Rough figures, taken from calculations and perturbed at random

Task: estimate the approximate r2SCAN result for F_O–V_O pair, q = +1 in HfO2 (P21/c) (monoclinic).
Answer: migration barrier (within the (1 0 0) plane) 2.67 eV

Q: What does approximate r2SCAN give for H_i in the -1 charge state in BN (zinc-blende)?
A: The migration enthalpy (in all three dimensions) is 1.87 eV.

Task: estimate the approximate r2SCAN result for interstitial In atoms in the +1 charge state in Sc2O3 (bixbyite).
Answer: rate-limiting migration barrier (in all three dimensions) 1.13 eV

Q: What does approximate HSE06 give for the Mo interstitial in the +2 charge state in Ga2O3 (C2/m) (β-phase, unpaired electrons: 2) (remark: In r2SCAN a form with the displaced host atom further from the guest, or the host further rearranged, lies up to 0.3 eV below the lowest compact form)?
A: The rate-limiting migration barrier (along [0 1 0]) is 1.54 eV.

Q: What does approximate HSE06 give for interstitial Mo [+6] in In2O3 (Ia-3) (bixbyite) (remark: r2SCAN's barrier changed by -0.56 eV from the smaller supercell to the larger, so it may not be converged in the cell's size; In r2SCAN another form that isn't compact lies up to 0.7 eV below the one that the barrier counts from; The lowest form's or the saddle's largest moves, in the smaller cell and then in HSE06, add up to over 0.8 Å, so HSE06's value is less sure)?
A: The migration barrier (in all three dimensions) is 1.87 eV.

Q: What does approximate HSE06 give for Fe atom at an interstitial site [+3] in rutile TiO2 (unpaired electrons: 3) (remark: The test that the top is a first-order saddle didn't settle; If the spin changes on the way, to 5 unpaired electrons, the barrier in r2SCAN could be as low as 0.20 eV; In HSE06 the form with 5 unpaired electrons is 0.30 eV lower, and its own barrier is 0.24 eV)?
A: The activation energy for migration (along [0 0 1]) is 0.55 eV.

Task: estimate the approximate r2SCAN result for interstitial Fe diffusion in SiC (P63mc) (4H, charge +2) (remark: At the highest saddle the closed shell isn't the lowest electronic state; If the spin changes on the way, to 4 unpaired electrons, the barrier in r2SCAN could be as low as 2.48 eV; If the spin changes on the way, to 4 unpaired electrons, the barrier in HSE06 could be as low as 2.27 eV; If the spin changes on the way, to 2 unpaired electrons, the barrier in r2SCAN in the smaller cell could be as low as 2.63 eV).
Answer: hopping barrier for long-range diffusion (within the (0 0 1) plane) 3.55 eV

Task: estimate the approximate r2SCAN result for Te_Si + V_Si complex in charge state 0 in Si (Fd-3m) (diamond-cubic, unpaired electrons: 2) (remark: If the spin changes on the way, to 0 unpaired electrons, the barrier in r2SCAN could be as low as 1.95 eV; If the spin changes on the way, to 0 unpaired electrons, the barrier in HSE06 could be as low as 1.97 eV).
Answer: energy barrier for diffusion (excluding formation) (in all three dimensions) 2.09 eV

Q: What does approximate HSE06 give for B(i), q = +1 in GaN (wurtzite)?
A: The migration enthalpy (within the (0 0 1) plane) is 1.28 eV.

Q: What does approximate HSE06 give for Sn interstitial [0] in La2O3 (hexagonal)?
A: The diffusion barrier (within the (0 0 1) plane) is 1.42 eV.